Estimated by a model fitted to DFT

With ML-predicted HSE06, we obtain for the Lu_Hf-Hf_i pair in monoclinic HfO2 (remark: shallow levels aren't counted) a +1/0 ionization level above the VBM of 4.72 eV.

With ML-predicted HSE06, we obtain for the B_C-O_Si pair in 4H-SiC (remark: shallow levels aren't counted) a ε(+1/0) − E_V of 1.4 eV.